Crystal	Method	Remark	Result
junction between AlAs and Ga0.25Al0.75P on a (001) InP substrate	ML-HSE06 with spin–orbit coupling	this method failed a lab check	valence band offset ΔE_v (positive if lower in Al0.75Ga0.25P) 0.08 eV
In0.75Ga0.25P/GaSb on InP(001)	ML-HSE06 with spin–orbit coupling	this method failed a lab check	valence band offset ΔE_v (positive if lower in GaSb) -1.16 eV
junction between Ge0.34375Si0.65625 and AlP0.8125As0.1875 on a (001) Ge substrate	ML-HSE06 with spin–orbit coupling	this method failed a lab check	valence band offset ΔE_v (positive if lower in AlAs0.1875P0.8125) 0.90 eV
GaAs0.375P0.625/GaAs0.625P0.375 on GaAs(001)	ML-HSE06 with spin–orbit coupling	this method failed a lab check	valence band offset ΔE_v (positive if lower in GaAs0.625P0.375) -0.06 eV
junction between Al0.6875In0.3125P and GaP0.5625As0.4375 on a (001) Ge substrate	ML-HSE06 with spin–orbit coupling	this method failed a lab check	valence band offset ΔE_v (positive if lower in GaAs0.4375P0.5625) -0.64 eV
junction between AlP and AlP0.25As0.75 on a (001) GaAs substrate	ML-HSE06 with spin–orbit coupling	this method failed a lab check	valence band offset ΔE_v (positive if lower in AlAs0.75P0.25) -0.26 eV
junction between MgSe0.0625S0.9375 and Al0.5In0.5P on a (001) GaAs substrate	ML-HSE06 with spin–orbit coupling	this method failed a lab check	valence band offset ΔE_v (positive if lower in In0.5Al0.5P) -1.78 eV
junction between AlAs and Ga0.625In0.375As on a (001) InP substrate	ML-HSE06 with spin–orbit coupling	this method failed a lab check	valence band offset ΔE_v (positive if lower in In0.375Ga0.625As) -0.45 eV
junction between In0.3125Ga0.6875As0.75Sb0.25 and Al0.625Ga0.375As0.4375Sb0.5625 on a (001) InAs substrate	ML-HSE06 with spin–orbit coupling	this method failed a lab check	valence band offset ΔE_v (positive if lower in Al0.625Ga0.375As0.4375Sb0.5625) 0.17 eV
In0.1875Ga0.8125N/In0.125Ga0.875N on Al0.625Ga0.375N(0001)	ML-HSE06 with spin–orbit coupling	this method failed a lab check	valence band offset ΔE_v (positive if lower in In0.125Ga0.875N) 0.07 eV
junction between In0.8125Al0.125Ga0.0625As and In0.1875Al0.75Ga0.0625As0.9375Sb0.0625 on a (001) InP substrate	ML-HSE06 with spin–orbit coupling	this method failed a lab check	valence band offset ΔE_v (positive if lower in In0.1875Al0.75Ga0.0625As0.9375Sb0.0625) 0.24 eV
junction between InSb0.125As0.875 and Hg0.5Cd0.5Se0.625Te0.375 on a (001) InAs substrate	ML-HSE06 with spin–orbit coupling	this method failed a lab check	valence band offset ΔE_v (positive if lower in Hg0.5Cd0.5Se0.625Te0.375) 0.15 eV
Ge0.9375Sn0.0625/Si0.59375Ge0.40625 on InP(001)	ML-HSE06 with spin–orbit coupling	this method failed a lab check	valence band offset ΔE_v (positive if lower in Si0.59375Ge0.40625) 0.33 eV
junction between AlP and GaP0.875As0.125 on a (001) GaAs substrate	ML-HSE06 with spin–orbit coupling	this method failed a lab check	valence band offset ΔE_v (positive if lower in GaAs0.125P0.875) -0.67 eV
MgS0.6875Se0.3125/In0.0625Al0.9375As0.1875P0.8125 on InP(001)	ML-HSE06 with spin–orbit coupling	this method failed a lab check	valence band offset ΔE_v (positive if lower in In0.0625Al0.9375As0.1875P0.8125) -1.54 eV
Al0.9375Ga0.0625Sb/InAs on In0.55Ga0.45As(001)	ML-HSE06 with spin–orbit coupling	this method failed a lab check	valence band offset ΔE_v (positive if lower in InAs) 0.35 eV
junction between CdTe and Zn0.5625Hg0.4375Te on a (001) Hg0.4375Zn0.5625Te substrate	ML-HSE06 with spin–orbit coupling	this method failed a lab check	valence band offset ΔE_v (positive if lower in Hg0.4375Zn0.5625Te) -0.14 eV
junction between Ga0.1875Al0.8125N and In0.125Al0.1875Ga0.6875N on a (0001) GaN substrate	ML-HSE06 with spin–orbit coupling	this method failed a lab check	valence band offset ΔE_v (positive if lower in In0.125Al0.1875Ga0.6875N) -0.48 eV
In0.5Ga0.5Sb/Al0.625Ga0.375Sb on GaSb(110)	ML-HSE06 with spin–orbit coupling	this method failed a lab check	valence band offset ΔE_v (positive if lower in Al0.625Ga0.375Sb) 0.45 eV
junction between In0.3125Al0.3125Ga0.375P and Al0.0625Ga0.9375As0.75P0.25 on a (001) GaAs substrate	ML-HSE06 with spin–orbit coupling	this method failed a lab check	valence band offset ΔE_v (positive if lower in Al0.0625Ga0.9375As0.75P0.25) -0.48 eV
Zn0.0625Cd0.9375Te/CdS0.1875Se0.125Te0.6875 on CdTe(001)	ML-HSE06 with spin–orbit coupling	this method failed a lab check	valence band offset ΔE_v (positive if lower in CdS0.1875Se0.125Te0.6875) 0.08 eV
junction between Al0.625In0.375P and Al0.9375In0.0625As on a (001) In0.1875Ga0.8125P substrate	ML-HSE06 with spin–orbit coupling	this method failed a lab check	valence band offset ΔE_v (positive if lower in In0.0625Al0.9375As) -0.41 eV
junction between Ga0.3125Al0.6875P and In0.0625Al0.875Ga0.0625P on a (001) AlAs0.0625P0.9375 substrate	ML-HSE06 with spin–orbit coupling	this method failed a lab check	valence band offset ΔE_v (positive if lower in In0.0625Al0.875Ga0.0625P) 0.10 eV
junction between AlP0.5As0.5 and AlP0.4375As0.5625 on a (001) GaAs substrate	ML-HSE06 with spin–orbit coupling	this method failed a lab check	valence band offset ΔE_v (positive if lower in AlAs0.5625P0.4375) -0.02 eV
junction between Ga0.3125Al0.6875P and Ga0.6875Al0.3125As on a (001) InP substrate	ML-HSE06 with spin–orbit coupling	this method failed a lab check	valence band offset ΔE_v (positive if lower in Al0.3125Ga0.6875As) -0.43 eV
junction between ZnSe and Ga0.5625In0.4375As on a (001) InAs0.6875P0.3125 substrate	ML-HSE06 with spin–orbit coupling	this method failed a lab check	valence band offset ΔE_v (positive if lower in In0.4375Ga0.5625As) -0.70 eV
junction between Ga0.8125In0.1875As and Al0.75In0.25P on a (001) In0.4375Ga0.5625As substrate	ML-HSE06 with spin–orbit coupling	this method failed a lab check	valence band offset ΔE_v (positive if lower in In0.25Al0.75P) 0.67 eV
junction between Ga0.25In0.75As and In0.1875Al0.25Ga0.5625As on a (110) InP substrate	ML-HSE06 with spin–orbit coupling	this method failed a lab check	valence band offset ΔE_v (positive if lower in In0.1875Al0.25Ga0.5625As) 0.14 eV
junction between In0.4375Al0.4375Ga0.125As and Al0.875In0.125As on a (001) GaAs substrate	ML-HSE06 with spin–orbit coupling	this method failed a lab check	valence band offset ΔE_v (positive if lower in In0.125Al0.875As) 0.33 eV
GaN/In0.0625Ga0.9375N on ZnO(10−10)	ML-HSE06 with spin–orbit coupling	this method failed a lab check	valence band offset ΔE_v (positive if lower in In0.0625Ga0.9375N) -0.04 eV
junction between Al0.625Ga0.375As0.0625Sb0.9375 and AlSb0.875As0.125 on a (001) GaSb substrate	ML-HSE06 with spin–orbit coupling	this method failed a lab check	valence band offset ΔE_v (positive if lower in AlAs0.125Sb0.875) 0.21 eV
junction between Cd0.625Zn0.375Se and Hg0.1875Zn0.4375Mg0.375Se on a (001) InP substrate	ML-HSE06 with spin–orbit coupling	this method failed a lab check	valence band offset ΔE_v (positive if lower in Hg0.1875Zn0.4375Mg0.375Se) 0.14 eV